Estimates for ideal, clean interfaces

estimated r2SCAN+rVV10 run on cubic Fe (110) on cubic AgBr (100) (remark: this method failed a lab check: work of separation) finished: work of separation (WoS) = 1.37 J m⁻²
estimated r2SCAN+rVV10 run on MgTiO₃ (101̄4)/Al (001) interface (remark: this method failed a lab check: a work of adhesion's change between two substrates) finished: interfacial cleavage energy = 1 J m⁻²